# Properties predicted by machine learning

AgF21Fe3NiRh3 [Immm, orthorhombic] by ML-r2SCAN+U → formation energy -2.13 eV per atom
thorium uranium oxide ThU4O10 [C2, monoclinic] by ML-r2SCAN+rVV10 → formation energy -3.80 eV per atom
CaO12Te3Ti [I222, orthorhombic] by ML-r2SCAN → formation energy -1.68 eV per atom
rubidium osmium chloride Rb2OsCl6 [I4/mmm, tetragonal] by ML-r2SCAN+rVV10 → formation energy -1.52 eV per atom
BaZn2In intermetallic [R3m, rhombohedral] by ML-r2SCAN → formation energy -0.32 eV per atom
Cs3Li4Fe2Bi3 [Pm] by ML-r2SCAN+rVV10 → formation energy -0.28 eV per atom
Hg2O24Sn3W5Zr [P2/c, monoclinic] by ML-r2SCAN → formation energy -2.13 eV per atom
LiYPtSn [F-43m] by ML-r2SCAN+rVV10 → formation energy -1.01 eV per atom
Bi4GePb5SnTe13 [P1, triclinic] by ML-r2SCAN → formation energy -0.31 eV per atom
Ge4La4Si4Y [Amm2, orthorhombic] by ML-r2SCAN → formation energy -0.75 eV per atom
LaTiVO6 [P-31m] by ML-r2SCAN → formation energy -3.19 eV per atom
barium chromium sulfide BaCr5S8 [C2/m, monoclinic] by ML-r2SCAN → formation energy -1.25 eV per atom
Y6P2Se3S [C2/m] by ML-r2SCAN+rVV10 → formation energy -2.12 eV per atom
InMgN3Si [Cc, monoclinic] by ML-r2SCAN → formation energy -0.91 eV per atom
copper vanadium fluoride CuVF8 [Pmna, orthorhombic] by ML-r2SCAN+U+rVV10 → formation energy -2.23 eV per atom
La2Mg7CrNi6Rh2 [R3m] by ML-r2SCAN → formation energy -0.22 eV per atom